compound & symmetry & functional & result \\
\hline
C14H8CuP4Zn2 & C2/c & ML-r2SCAN+rVV10 & CB1–CB2 separation within the CBM spin channel 0.01 eV \\
GeMnPd4 & C2/m & ML-r2SCAN meta-GGA & N(E_F) 0.363 per eV per atom \\
CdHgKS2 & Pcca & ML-r2SCAN+rVV10 and r2SCAN & frequency of the strongest IR mode 206 cm^-1 \\
C16H28Ca2F6P2Pd & P-1 & ML-r2SCAN+rVV10 & hole density-of-states effective mass 12.8 m₀ \\
MgTi2O5(110) (Cmcm)/CaZn2P2(0001) (P-3m1) heterostructure & - & ML-r2SCAN+rVV10 with HSE06 band edges & conduction band offset ΔE_c (positive if lower in the substrate) -0.57 eV \\
AgWAsO6 & P-31c & ML-r2SCAN shifted to the HSE06 gap & n(E ⊥ c) at 589 nm 2.53 \\
Al4Cu3SnSr2 & P-4m2 & ML-r2SCAN meta-GGA & imaginary part of the dielectric constant due to interband transitions at 1 eV 23.7 \\
Sc2CoZn & Fm-3m & ML-r2SCAN meta-GGA & energy gain of the FM state over the most stable alternative spin configuration -17 meV per magnetic atom \\